amorphous P56Ga25B13Fe6 oxynitride with 18% N | ML-r2SCAN+rVV10 (remark: a learned potential made the glass) | material density: 3.08 g/cm³
Na2CuAuCl6 [Cmce] | ML-r2SCAN+rVV10 | predicted band-gap energy: 0.57 eV
MnHf [P-6m2], neutral Mn vacancy, Mn-rich | ML-DFT (r2SCAN) | formation energy E_f: 1.81 eV
Ir3LaSrBa3O12 [P-1, #2] | ML-DFT (r2SCAN) | electron effective mass: 4.1 m₀
HgBi2Te4 [R-3m, #166], at 300 K | ML-DFT (r2SCAN) | monoisotopic lattice thermal conductivity: 0.88 W m⁻¹ K⁻¹
Rb4Co3Ag2Pd3F18 [Cm] | ML-hybrid DFT (HSE06) | predicted band-gap energy: 1.90 eV
Zr5Al4GaN10 [P3m1, #156] | ML-DFT (r2SCAN) | bulk modulus K: 209 GPa
Fd-3m ZrMo2(111) on P63/mmc CuScO2(10-10) | ML-r2SCAN+rVV10 with HSE06 band edges (remark: this method failed a lab check) | electron injection barrier: 1.51 eV
AuCu6Si [P4/mmm, #123] | ML-r2SCAN+rVV10 | bulk modulus K: 171 GPa
Ta19Fe3W17 [I41/acd] | ML-DFT (r2SCAN) | plasma frequency: 4.09 eV
FGeS [Pca21, #29] | ML-DFT (r2SCAN) | low-frequency dielectric constant: 10.2
I4/mcm V5Si3(100) on Fd-3m LaMg2(111) | ML-r2SCAN+rVV10 (remark: this method failed a lab check) | work of separation per unit area: 2.78 J/m²